P-3m1 Cs<sub>2</sub>PtC<sub>2</sub> (10-10)/Pnnm OsSb<sub>2</sub> (101) heterointerface by ML-r²SCAN+rVV10 with HSE06 band edges -> valence offset (film less substrate) 0.35 eV
P63mc PbI2(0001) [4H polytype] on Pmn21 Cu2CdSiSe4(010) by ML-r²SCAN+rVV10 with HSE06 band edges -> valence offset (film less substrate) -0.98 eV
I4/mmm Ba<sub>2</sub>ZrS<sub>4</sub> (001)/Pnma Cd<sub>2</sub>GeAs<sub>4</sub> (100) heterointerface by ML-r²SCAN+rVV10 with HSE06 band edges -> valence offset (film less substrate) -1.39 eV
I4<sub>1</sub>/a ZrGeO<sub>4</sub> (112)/P-3m1 Ge<sub>2</sub>Sb<sub>2</sub>Te<sub>5</sub> (0001) heterointerface by ML-r²SCAN+rVV10 with HSE06 band edges -> valence offset (film less substrate) -3.62 eV
Fm-3m NaBr (100)/Pm-3m Na<sub>3</sub>OCl (100) heterointerface by ML-r²SCAN+rVV10 with HSE06 band edges -> valence offset (film less substrate) -1.30 eV
P6<sub>3</sub>/mmc GaSe (0001)/I4<sub>1</sub>/amd BaCu<sub>2</sub>O<sub>2</sub> (100) heterointerface by ML-r²SCAN+rVV10 with HSE06 band edges -> valence offset (film less substrate) -0.72 eV
Fm-3m BaF2(111) on Pm-3m SrTiO3(100) by ML-r²SCAN+rVV10 with HSE06 band edges -> valence offset (film less substrate) -2.76 eV
Pm-3m TlBr (110)/R-3m Ca<sub>2</sub>PI (0001) heterointerface, coincidence cell 2 by ML-r²SCAN+rVV10 with HSE06 band edges -> valence offset (film less substrate) -0.43 eV
I-4 Hg<sub>2</sub>GeSe<sub>4</sub> (001)/P2<sub>1</sub>/m ZrS<sub>3</sub> (001) heterointerface by ML-r²SCAN+rVV10 with HSE06 band edges -> valence offset (film less substrate) 1.09 eV
C2/c V<sub>2</sub>Se<sub>9</sub> (110)/P6<sub>3</sub>/mmc CuAlO<sub>2</sub> (10-10) heterointerface by ML-r²SCAN+rVV10 with HSE06 band edges -> valence offset (film less substrate) 0.54 eV
Pn-3m Cu<sub>2</sub>O (110)/R-3c TeO<sub>3</sub> (11-20) heterointerface by ML-r²SCAN+rVV10 with HSE06 band edges -> valence offset (film less substrate) 2.35 eV
R-3c LaAlO<sub>3</sub> (10-11)/I-42d AgAlS<sub>2</sub> (101) heterointerface, coincidence cell 2 by ML-r²SCAN+rVV10 with HSE06 band edges -> valence offset (film less substrate) -2.06 eV
Ibam SiS2(110) on I4/mmm Sr4P2O(101) by ML-r²SCAN+rVV10 with HSE06 band edges -> valence offset (film less substrate) -3.18 eV
P4<sub>1</sub>2<sub>1</sub>2 SiO<sub>2</sub> (101)/P2<sub>1</sub>/c La<sub>2</sub>SiO<sub>5</sub> (100) heterointerface by ML-r²SCAN+rVV10 with HSE06 band edges -> valence offset (film less substrate) -1.65 eV
Cmc2<sub>1</sub> Rb<sub>2</sub>S<sub>3</sub> (010)/Pm-3m Sr<sub>3</sub>BiN (100) heterointerface by ML-r²SCAN+rVV10 with HSE06 band edges -> valence offset (film less substrate) -2.10 eV
I-42d AgAlTe<sub>2</sub> (101)/Pnma CsPbBr<sub>3</sub> (010) heterointerface, coincidence cell 2 by ML-r²SCAN+rVV10 with HSE06 band edges -> valence offset (film less substrate) 0.45 eV
Fm-3m BaS (100)/I-42d AgAlTe<sub>2</sub> (101) heterointerface by ML-r²SCAN+rVV10 with HSE06 band edges -> valence offset (film less substrate) -0.90 eV
F-43m GaSb (100)/P4/nmm BiOBr (001) heterointerface by ML-r²SCAN+rVV10 with HSE06 band edges -> valence offset (film less substrate) 3.37 eV
Fm-3m K<sub>2</sub>Te (110)/Fm-3m Mg<sub>2</sub>Sn (111) heterointerface by ML-r²SCAN+rVV10 with HSE06 band edges -> valence offset (film less substrate) -2.42 eV
R-3m NiBr<sub>2</sub> (0001)/P6<sub>3</sub>/mmc MoSe<sub>2</sub> (0001) heterointerface, coincidence cell 2 by ML-r²SCAN+rVV10 with HSE06 band edges -> valence offset (film less substrate) -1.84 eV
P42/mmc PtS(101) on Fm-3m LiH(100) by ML-r²SCAN+rVV10 with HSE06 band edges -> valence offset (film less substrate) 1.26 eV
R-3c Al<sub>2</sub>O<sub>3</sub> (01-12)/Pn-3m Cu<sub>2</sub>O (110) heterointerface by ML-r²SCAN+rVV10 with HSE06 band edges -> valence offset (film less substrate) -2.76 eV
R-3 Y6WO12(01-12) on R-3m AgInO2(01-12) by ML-r²SCAN+rVV10 with HSE06 band edges -> valence offset (film less substrate) -0.90 eV
Pnma La<sub>2</sub>TiO<sub>5</sub> (001)/P4<sub>2</sub>/mnm SnO<sub>2</sub> (110) heterointerface by ML-r²SCAN+rVV10 with HSE06 band edges -> valence offset (film less substrate) 0.55 eV
Pnma Sb2S3(100) on Pm-3m BaSnO3(110) by ML-r²SCAN+rVV10 with HSE06 band edges -> valence offset (film less substrate) 1.95 eV
Imma Zn<sub>2</sub>SnO<sub>4</sub> (001) [spinel (100)]/R-3m NaErS<sub>2</sub> (10-14) heterointerface by ML-r²SCAN+rVV10 with HSE06 band edges (remark: 4f levels left out) -> valence offset (film less substrate) -1.41 eV
P63/mmc BaAgSb(0001) on P41212 SiO2(101) by ML-r²SCAN+rVV10 with HSE06 band edges -> valence offset (film less substrate) 5.42 eV
Fm-3m SrF<sub>2</sub> (110)/C2/m In<sub>2</sub>Ge<sub>2</sub>O<sub>7</sub> (110) heterointerface by ML-r²SCAN+rVV10 with HSE06 band edges -> valence offset (film less substrate) -1.82 eV
Fm-3m CsF (110)/Fm-3m CsH (100) heterointerface by ML-r²SCAN+rVV10 with HSE06 band edges -> valence offset (film less substrate) -3.25 eV
P-3m1 Mg<sub>3</sub>Nb<sub>6</sub>O<sub>11</sub> (01-12)/R-3m RbLuS<sub>2</sub> (10-14) heterointerface by ML-r²SCAN+rVV10 with HSE06 band edges -> valence offset (film less substrate) 1.79 eV
Pnma SrZnO<sub>2</sub> (001)/Fd-3m Ag<sub>2</sub>MoO<sub>4</sub> (111) heterointerface by ML-r²SCAN+rVV10 with HSE06 band edges -> valence offset (film less substrate) -0.15 eV
Pnma SrZnO<sub>2</sub> (001)/Pnma YCrO<sub>3</sub> (001) heterointerface by ML-r²SCAN+rVV10 with HSE06 band edges -> valence offset (film less substrate) -0.61 eV